Machine-learning estimates, not calculations

cubic YPt2(110) on an orthorhombic Sr2GeSe4(010) substrate / ML-r2SCAN+rVV10 (remark: this method failed a lab check: work of separation) / ideal work of separation: 1.22 J m⁻²
cubic KBr(110) on a rhombohedral KErTe2(10-14) substrate / ML-r2SCAN+rVV10 / ideal work of separation: 0.37 J m⁻²
tetragonal PdHg(101) on a hexagonal Sr(0001) substrate / ML-r2SCAN+rVV10 / ideal work of separation: 1.9 J m⁻²
cubic Ir2P(110) on a cubic Nb3Sn(110) substrate / ML-r2SCAN+rVV10 / ideal work of separation: 5.17 J m⁻²
tetragonal Cu2CdSnTe4(001) on a tetragonal ZnIn2Te4(100) substrate / ML-r2SCAN+rVV10 / ideal work of separation: 0.42 J m⁻²
tetragonal TiAl(101) on a hexagonal Pd2Si(11-21) substrate / ML-r2SCAN+rVV10 / ideal work of separation: 3.52 J m⁻²
monoclinic Pd7Se2(001) on a trigonal PbSb2O6(10-12) substrate / ML-r2SCAN+rVV10 (remark: this method failed a lab check: work of separation) / ideal work of separation: 1.19 J m⁻²
Zn(0001)/anti-rutile-structured Ti2N(101) stack / ML-r2SCAN+rVV10 (remark: this method has passed no lab check, and failed one on pairs that react) / ideal work of separation: 2.53 J m⁻²
hexagonal LaZn5(0001) on a monoclinic MoO2(100) substrate / ML-r2SCAN+rVV10 / ideal work of separation: 1.91 J m⁻²
Pm-3m TmAu(110) on P63/mmc VP(10-10) / ML-r2SCAN+rVV10 / ideal work of separation: 2.35 J m⁻²
cubic CoSi(100) on a tetragonal ZnGa2Te4(100) substrate / ML-r2SCAN+rVV10 (remark: this method failed a lab check: work of separation) / ideal work of separation: 0.96 J m⁻²
cubic ScNi2(100) on a hexagonal Mg(10-11) substrate / ML-r2SCAN+rVV10 / ideal work of separation: 2.39 J m⁻²
hexagonal LaZn5(10-10) on a tetragonal Sr3Ti2O7(001) substrate / ML-r2SCAN+rVV10 (remark: this method failed a lab check: work of separation) / ideal work of separation: 1.03 J m⁻²
orthorhombic IrGe(001) on a cubic YPo(100) substrate / ML-r2SCAN+rVV10 / ideal work of separation: 2.16 J m⁻²
orthorhombic Ta5B6(010) on a hexagonal GaN(10-10) substrate / ML-r2SCAN+rVV10 (remark: this method failed a lab check: work of separation) / ideal work of separation: 2.53 J m⁻²
Sb(0001) on Mo2C(111) (ζ-Fe2N structure) / ML-r2SCAN+rVV10 (remark: this method has passed no lab check, and failed one on pairs that react) / ideal work of separation: 1.81 J m⁻²
cubic LaS(100) on a tetragonal BaNb4O6(001) substrate / ML-r2SCAN+rVV10 / ideal work of separation: 2.29 J m⁻²
orthorhombic Nb2B3(010) on a cubic Au(110) substrate / ML-r2SCAN+rVV10 / ideal work of separation: 3.51 J m⁻²
cubic Ti3InN(111) on a tetragonal Ba2TiSi2O8(110) substrate / ML-r2SCAN+rVV10 (remark: this method failed a lab check: work of separation) / ideal work of separation: 1.91 J m⁻²
cubic FeCo(110) on a hexagonal Nb3Se4(10-10) substrate / ML-r2SCAN+rVV10 / ideal work of separation: 1.96 J m⁻²
monoclinic NbSe3(10-1) on a tetragonal AgInS2(101) substrate / ML-r2SCAN+rVV10 (remark: this method failed a lab check: work of separation) / ideal work of separation: 0.36 J m⁻²
cubic Ti3AlN(100) on a cubic NbO(100) substrate / ML-r2SCAN+rVV10 / ideal work of separation: 4.97 J m⁻²
cubic Al(111) on a cubic PrCd(111) substrate / ML-r2SCAN+rVV10 / ideal work of separation: 1.97 J m⁻²
hexagonal Pt2Si3(0001) on a hexagonal Zr2InN(0001) substrate / ML-r2SCAN+rVV10 / ideal work of separation: 4.13 J m⁻²
cubic TbZn(111) on a hexagonal BaAg5(0001) substrate / ML-r2SCAN+rVV10 / ideal work of separation: 2.08 J m⁻²
Na(110)/HfO2(111) (baddeleyite type) stack / ML-r2SCAN+rVV10 (remark: this method failed a lab check: a work of adhesion's change between two substrates) / ideal work of separation: 0.68 J m⁻²
trigonal NiTe2(0001) on an orthorhombic Cs2S3(110) substrate / ML-r2SCAN+rVV10 (remark: this method failed a lab check: work of separation) / ideal work of separation: 0.27 J m⁻²
orthorhombic CaTi2O4(021) on an orthorhombic BaAg2(011) substrate / ML-r2SCAN+rVV10 / ideal work of separation: 1.68 J m⁻²
orthorhombic IrGe(011) on a cubic YbHg(100) substrate / ML-r2SCAN+rVV10 / ideal work of separation: 2.99 J m⁻²
W(110) on TiSi2(010) (C54 structure) / ML-r2SCAN+rVV10 (remark: this method has passed no lab check, and failed one on pairs that react) / ideal work of separation: 4.41 J m⁻²
tetragonal CsAuCl3(001) on an orthorhombic ZrO2(100) substrate / ML-r2SCAN+rVV10 / ideal work of separation: 0.23 J m⁻²
tetragonal MoO2(100) on a cubic Bi2Ir2O7(100) substrate / ML-r2SCAN+rVV10 / ideal work of separation: 1.1 J m⁻²